A fitted model's guesses for known or invented materials (not calculations):

According to ML-r²SCAN+rVV10 with HSE06 band edges, the Ag interstitial in ordered Sr₀.₅Ca₀.₅P (No. 189) (in the growth limit that most favours this defect) (remark: further charges may be stable) has a formation energy with Fermi level in mid gap of 1.77 eV.
According to ML-r²SCAN with HSE06 band edges, interstitial P in AlTe12As12P (C2/m) (in the growth that favours it most) (remark: further charges may be stable) has a formation energy with Fermi level in mid gap of 1.66 eV.
According to ML-r²SCAN with HSE06 band edges, a Si vacancy in Be₆Si₂Sn₃GeP₁₂ (No. 82) (in the growth limit that most favours this defect) (remark: further charges may be stable) has a formation energy with Fermi level in mid gap of 1.80 eV.
At the ML-r²SCAN with HSE06 band edges level, a La vacancy in La₄AgF₁₃ (No. 82) (in the growth limit that most favours this defect) (remark: further charges may be stable) shows a formation energy with Fermi level in mid gap of -1.15 eV.
According to an ML model of the study of a defect (r²SCAN+rVV10, against HSE06's band edges), the H interstitial in HfInAgTe₃ (No. 11) (remark: further charges may be stable) has a defect's formation energy in mid-gap, under the growth that favours it of 1.43 eV.
According to ML-r²SCAN with HSE06 band edges, substitutional N on the O site in chromium trioxide (No. 60) (in the growth limit that most favours this defect) (remark: further charges may be stable) has a formation energy with Fermi level in mid gap of 4.19 eV.
According to ML-r²SCAN with HSE06 band edges, substitutional Sb on the Sn site in SnIn₄S₇ (No. 7) (in the growth limit that most favours this defect) (remark: further charges may be stable) has a formation energy with Fermi level in mid gap of 0.25 eV.
According to ML-r²SCAN with HSE06 band edges, substitutional Br on the S site in iridium(III) sulfide (No. 60) (in the growth limit that most favours this defect) (remark: further charges may be stable) has a formation energy with Fermi level in mid gap of 2.36 eV.
At the ML-r²SCAN with HSE06 band edges level, an O vacancy in Sc₃LaO₆ (No. 11) (in the growth limit that most favours this defect) (remark: further charges may be stable) shows a formation energy with Fermi level in mid gap of -2.57 eV.
According to ML-r²SCAN+rVV10 with HSE06 band edges, a Te vacancy in CuCeTeS (No. 14) (in the growth limit that most favours this defect) (remark: further charges may be stable) has a formation energy with Fermi level in mid gap of 2.43 eV.
At the ML-r²SCAN with HSE06 band edges level, a F vacancy in SrSbF₇ (No. 11) (in the growth limit that most favours this defect) (remark: further charges may be stable) shows a formation energy with Fermi level in mid gap of 0.39 eV.
At the ML model of the study of a defect (r²SCAN, against HSE06's band edges) level, the Cl interstitial in MoLa₂O₆ (No. 164) (remark: further charges may be stable) shows a defect's formation energy in mid-gap, under the growth that favours it of 4.19 eV.
At the ML-r²SCAN with HSE06 band edges level, the C interstitial in double perovskite PtMgLa₂O₆ (in the growth limit that most favours this defect) (remark: further charges may be stable) shows a formation energy with Fermi level in mid gap of 6.19 eV.
According to ML-r²SCAN with HSE06 band edges, a native Sr interstitial in Bi₂SrO₄ (No. 15) (in the growth limit that most favours this defect) (remark: further charges may be stable) has a formation energy with Fermi level in mid gap of 2.10 eV.
At the ML-r²SCAN with HSE06 band edges level, Si vacancy in Se2Si (Fm-3m) (in the growth that favours it most) (remark: further charges may be stable) shows a formation energy with Fermi level in mid gap of 1.27 eV.
According to ML-r²SCAN with HSE06 band edges, a Be vacancy in Be₂PO₃N (No. 11) (in the growth limit that most favours this defect) (remark: further charges may be stable) has a formation energy with Fermi level in mid gap of 2.03 eV.
At the ML-r²SCAN+rVV10 with HSE06 band edges level, substitutional Cr on the Ga site in gallium antimonide (No. 216) (in the growth limit that most favours this defect) (remark: further charges may be stable) shows a formation energy with Fermi level in mid gap of 1.30 eV.
According to ML-r²SCAN+rVV10 with HSE06 band edges, substitutional Pb on the Tl site in AgTlTe (No. 62) (in the growth limit that most favours this defect) (remark: further charges may be stable) has a formation energy with Fermi level in mid gap of 0.63 eV.
According to an ML model of the study of a defect (r²SCAN+rVV10, against HSE06's band edges), interstitial H in CsHgS (Cmmm) (remark: further charges may be stable) has a defect's formation energy in mid-gap, under the growth that favours it of 1.29 eV.
At the ML model of the study of a defect (r²SCAN, against HSE06's band edges) level, the H interstitial in russellite bismuth tungstate (remark: further charges may be stable) shows a defect's formation energy in mid-gap, under the growth that favours it of -0.15 eV.
At the ML-r²SCAN with HSE06 band edges level, a N-on-O antisite defect in MgBaP₃O₂N₅ (No. 14) (in the growth limit that most favours this defect) (remark: further charges may be stable) shows a formation energy with Fermi level in mid gap of 0.42 eV.
At the ML-r²SCAN with HSE06 band edges level, substitutional F on the S site in zinc sulfide (No. 156) (in the growth limit that most favours this defect) (remark: further charges may be stable) shows a formation energy with Fermi level in mid gap of 0.98 eV.
At the ML model of the study of a defect (r²SCAN, against HSE06's band edges) level, Co on Ga's site in Ga3AlN4 (Cm) (remark: further charges may be stable) shows a defect's formation energy in mid-gap, under the growth that favours it of 2.44 eV.
At the ML-r²SCAN with HSE06 band edges level, the H interstitial in platinum(II) sulfide (No. 84) (in the growth limit that most favours this defect) (remark: further charges may be stable) shows a formation energy with Fermi level in mid gap of 0.69 eV.